Surrogate-model predictions for known or invented materials

compound	space group	method	remark	result
β-(Al$_{0.625}$Ga$_{0.375}$)$_2$O$_3$–β-Al$_{1.5}$In$_{0.25}$Ga$_{0.25}$O$_3$ heterointerface, ($\bar{2}$01) orientation, at the in-plane lattice constant of β-Al$_{0.75}$In$_{0.25}$GaO$_3$	-	an ML model of a dielectric-dependent hybrid with spin–orbit coupling	this method failed a lab check	E$_c$(second layer) - E$_c$(first layer) 0.0 eV
Mg$_6$AuIn	P4/mmm, No. 123	ML-r²SCAN	-	heat of formation -0.2 eV atom⁻¹
C14H18CoBi12O8	P-1	ML-r2SCAN+rVV10	-	average electron effective mass 1.2 m_0
a-SnO$_2$-ZnO-Ga$_2$O$_3$-Al$_2$O$_3$ (molar ratio 63.3:23.7:8.5:4.5)	-	ML-r2SCAN+rVV10	a learned potential made the glass	mass density 6.1 g/cm^3
a-Zr$_{66}$N$_{20}$W$_{14}$	-	ML-r²SCAN	a learned potential made the glass; the modulus is about 15% above a fully relaxed glass's	elastic modulus 123 GPa
Pd (001)/Ta$_2$O$_5$ (110) (B-type pentoxide type) stack	-	ML-r2SCAN+rVV10 with HSE06 band edges	-	φ$_{Bn}$ 2.3 eV
Ta$_7$Rh$_{23}$Pt$_{10}$(0001) slab	P$\bar{6}$m2, No. 187	ML-GGA-PBEsol	-	surface energy σ 1.7 J/m²
HgTa$_2$F$_{12}$	P$\bar{1}$, No. 2	ML-r2SCAN+rVV10	-	heat of formation -3.2 eV atom⁻¹
ZnCd$_4$Bi$_2$Se$_8$	R3c, No. 161	ML-r²SCAN	-	ion-clamped dielectric constant (r²SCAN) 9
KGa(SeO$_4$)$_2$	C2/m, No. 12	ML-HSE	-	high-frequency relative permittivity 2.7
In$_{0.8125}$Ga$_{0.1875}$As$_{0.6875}$P$_{0.3125}$–Al$_{0.625}$Ga$_{0.375}$As$_{0.5625}$Sb$_{0.4375}$ heterointerface, (001) orientation, at the in-plane lattice constant of InP	-	ML-HSE06 with spin–orbit coupling	this method failed a lab check	E$_c$(second layer) - E$_c$(first layer) 1.0 eV
Pd (111)/monolayer SnO junction	-	ML-r2SCAN+rVV10	-	work per unit area to rigidly separate the interface 2.3 J/m²